Note: every value here is a machine-learned estimate of the named method's result; none was calculated or measured. Some random noise has been added.

Using estimated HSE, we find that the binding energy (neutral pair from neutral constituents, positive means attraction) for Cu_i–H_Si in Si-I is about 3.0 eV.
Estimated r²SCAN predicts the relaxed work of adhesion for SiO2(101) (α-cristobalite type) coated with Ag(111), with C at a dose of 7.3e14 cm^-2 at the boundary (remark: not checked against measurements) to be about 0.03 J/m².
For a system consisting of the zirconium-chromium pair (Zr_Si–Crᵢ) in diamond cubic elemental silicon, the estimated HSE Eb (neutral defects, isolated defects minus complex) is about 1.36 eV.
This section concerns a C–Nb defect pair (CGa–NbGa) in zinc-blende gallium arsenide, whose Eb for neutral pair from neutral constituents (positive = bound) in estimated HSE is 0.5 eV.
[estimated r²SCAN] The relaxed work of separation (cost per unit area of detaching the film, with the impurity on the more favourable face) for the Nb(110)/matlockite-type LaOCl(001) boundary decorated with 3.0 Al atoms per square nanometre (remark: not checked against measurements) is 0.1 J/m².
